README: all listed values are machine-learned estimates of what the stated method would give and should not be cited as calculations or measurements. Some random noise has been added.

The predicted defect binding energy (pair and separate parts all uncharged, positive means bound) for the V_Ti defect adjacent to one H atom in place of a host O atom in anatase TiO2, using surrogate HSE06, is 3.6 eV.
Surrogate HSE06 predicts the binding energy (separated minus paired, all defects neutral) for a defect pair in monolayer WSe2 with a single Zn adatom next to Br substituting for Se to be about 2.07 eV.
The table lists the surrogate r2SCAN interfacial dopant segregation energy for Ta at an interstitial site at the junction of amorphous TiZrO4 and Ge(001) (remark: an idealized interface; a learned potential made the glass) as -6.4 eV.
Property: pairwise binding energy; system: a pair of adjacent defects in zinc-blende GaSb comprising interstitial Co and the S_i defect (remark: all defects neutral); surrogate HSE06 value: 1.21 eV.
Estimated binding energy (separated minus paired, all defects neutral) for the first-neighbour pair formed by one Co atom in place of a host In atom and one N atom in an interstitial position in InP (surrogate HSE06): 1.1 eV.
Checked the surrogate HSE06 defect-defect binding energy for a substitutional Zn atom and the C vacancy in adjacent positions in the C (Fd-3m) lattice (remark: all defects neutral) and got about 7.2 eV.
We report the surrogate r2SCAN interfacial dopant segregation energy for a single N atom replacing Ge at the interface of amorphous Ti0.8Zr0.2O2 on Ge(001) (remark: an idealized interface; a learned potential made the glass) as -1.20 eV.
We report the surrogate r2SCAN+rVV10 interfacial work of separation for a film of W(110) on Fe2P-type Pd2Si(11-21) with 1.3e15 Ti atoms per square centimetre at the interface (remark: this method has passed no lab check, and failed one on pairs that react) as about 4.21 J/m².
The value we adopt for the surrogate HSE06 total binding energy (neutral cluster relative to all its separate neutral parts, positive if bound) of the GeTeV complex in silicon is 3.34 eV.
Note that the surrogate r2SCAN+rVV10 separation energy per unit area (after relaxation, impurity kept on the side that minimizes the energy) for the TiN(001)/TiO2(100) (rutile structure) interface with B impurities at 9.9e14 cm⁻² (remark: this method failed a lab check: a work of adhesion's change between two substrates) is 0.87 J/m2.
Checked the surrogate r2SCAN best-site segregation energy for substitutional Be on the Si site placed at the Mo3Ge-on-Si(001) interface (remark: an idealized interface) and got -1.80 eV.
Surrogate HSE06 pair binding energy (neutral charge states, negative if unbound) for Ca occupying one Ge site immediately neighbouring an extra Mo atom between lattice sites in germanium: 2.14 eV.
The table lists the surrogate HSE06 neutral-pair binding energy (positive when the pair is more stable than its separate neutral parts) for the 1NN complex of As at a site normally held by P with the Cr-on-Ga substitution in zinc-blende GaP as 0.1 eV.
Property: dopant segregation energy (best interface site relative to the semiconductor interior, negative if the interface is preferred); system: P substituting for Ge placed at the Nb3Ga-on-Ge(110) interface (remark: an idealized interface); surrogate r2SCAN value: -1.6 eV.
The table lists the surrogate HSE06 neutral binding energy (referenced to the two isolated neutral defects, positive if pairing is favoured) for a pair of adjacent defects in θ-Al2O3 comprising Cl at a site normally held by O and the Fe_Al substitutional defect as about 2.3 eV.
If surrogate HSE06 is used for C at an interstitial site paired with substitutional Mn on the Ga site at nearest-neighbour distance in β-Ga2O3 (remark: all defects neutral), the resulting binding energy is 1.6 eV.
